Machine-learning estimates, not calculations

[ML-estimated r2SCAN+rVV10] Co2Si(101)/Sn2S3(101) (remark: this method failed a lab check: work of separation): interface separation energy = 1.89 J m⁻²
[ML-estimated r2SCAN+rVV10] P6222 NbGe2(0001) on P6/mmm TiB2(10-12): interface separation energy = 3.4 J m⁻²